# Properties predicted by machine learning for materials that may not exist

With ML-r²SCAN, we obtain for an orthorhombic TiIn2O5(010) slab (Pnma, no. 62) an IP of 6.94 eV.

With ML-r²SCAN, we obtain for amorphous Si77Ta23 oxynitride with 14% N (remark: a learned potential made the glass) a predicted bandgap with tail states of 2.80 eV.